Predictions of a model fitted to DFT (not calculations)

formula & symmetry & method & formation energy [eV/atom] \\
\hline
Na2KHfOF5 & I4mm & ML-r2SCAN meta-GGA & -3.38 \\
In4Te3O3 & I-4m2 & ML-r2SCAN+rVV10 & -0.99 \\
AuSc$_{4}$Se$_{3}$ & P2/c & ML-r2SCAN meta-GGA & -1.54 \\
TlMg$_{3}$(CO$_{3}$)$_{4}$ & R32 & ML-r2SCAN meta-GGA & -1.92 \\